# Predictions of a model fitted to DFT (not first-principles results)

- rhombohedral MgAuU2 (space group R-3m): ML-r2SCAN+rVV10 shear modulus 31.5 GPa